Estimates, from a fitted model

Columns: ML-estimated lattice parameter a [nm]; ML-estimated shear modulus [gigapascals]; ML-estimated θ_D [kelvin]; ML-estimated thermal conductivity κ [W/(m K)]; ML-estimated bulk modulus [GPa]
K8PbO6 [R-3] = 0.811 19 288 1.8 39.8
rhombohedral Na2Ti3OF12 [R-3m, #166] = 0.645 22 355 1.6 41.0
cubic CsLi2CrF6 [Fm-3m, #225] = 0.745 21 330 1.3 38.1
cubic Sb2Hg5Se8 [F-43m, #216] = 0.779 13 133 0.49 34.1
hexagonal LiNiH7Pd2 [P6_3/mmc, #194] = 0.4926 28 344 31 69
cubic La0.375Li0.0938Rb0.2812Sr0.25TiO3 [Pm-3m, #221] = 0.4017 90 526 2.3 152
Ge3Er2Rh [P63/mmc] = 0.775 53 299 7.1 102
trigonal Cs2Sn(SiS3)2 [P-3, #147] = 0.928 10 177 0.71 17.0